1. La3SeSb5 (P63/mcm): ML-DFT-r2SCAN E_form -1.21 eV per atom
2. TaV on amorphous SiO2: ML-DFT-r2SCAN (remark: a learned potential made the glass; this method failed a lab check) Φm,eff 4.01 eV
3. NaZnLuF6 (Imm2): ML-HSEsol estimated energy band gap 7.35 eV
4. Sn7SiO16 (P1): ML-DFT-r2SCAN static relative permittivity 13.0
5. Ir(001) bonded to rock salt-structured NbC(001): ML-r2SCAN+rVV10 (remark: this method failed a lab check) W_sep 4.00 J m-2
6. Sc7AsP5 (Cmcm): ML-DFT-r2SCAN E_form -1.60 eV per atom
7. amorphous Ga0.8Lu0.2O1.5 on a GaN substrate: ML-r2SCAN with hybrid band edges (remark: a learned potential made the glass; this method failed a lab check) electron tunneling barrier 0.57 eV
8. CuAgAuGa(100) slab (F-43m): ML-DFT-r2SCAN DFT-r2SCAN adsorption energy of atomic oxygen 0.57 eV
9. Ta13W6Pb (I4/mmm), (301) surface: an ML model of the study of adsorption in HSE06 (starting from r2SCAN's structures) adsorption energy E_ads of CO calculated with the HSE06 hybrid functional -2.91 eV
10. Mg3Ge5As6 (R3): ML-r2SCANh (remark: without LO-TO splitting) top zone-centre optical mode 309 1/cm
11. CrCu5Ga4 (P4/mmm): ML-DFT-r2SCAN E_form -0.03 eV per atom
12. Re(0001) bonded to HfO2(100) (polar orthorhombic hafnia type): ML-r2SCAN+rVV10 with HSE06 band edges Schottky barrier Φn 2.09 eV